Properties predicted by machine learning:

## CrScPt2 (Cmmm)
ML-r2SCAN results
intraband plasma frequency: 3.88 eV

## Ra(110) (Im-3m) covered by Li(110) (Im-3m)
ML-r²SCAN+rVV10 results
remark: this method failed a lab check
work of separation W_sep: 0.70 J/m²